Values estimated by a neural network (not calculations)

Crystal & Symmetry & Method & Effective hole mass [m_e] \\
\hline
orthorhombic PaThSe₆ & Pmn2₁ & ML-r2SCAN+rVV10 & 0.8 \\
triclinic Ta₇V₉O₃₂ & P1̄ & ML-r2SCAN+U & 12 \\
N6H6O6Nb & Pnnm & ML-r2SCAN+rVV10 & 8 \\
tetragonal CsAsO₂N₂H₄ & P4₃2₁2 & ML-r2SCAN meta-GGA & 6 \\
triclinic SnMgK₂O₄ & P1 & ML-r2SCAN+rVV10 & 7 \\
Na2ZnAuF6 & P-1 & ML-r2SCAN meta-GGA & 11 \\
monoclinic NaLi₂N₂H₃ & Pm & ML-r2SCAN meta-GGA & 2.0 \\
Sr2MnWN4 & C2 & ML-r2SCAN meta-GGA & 4 \\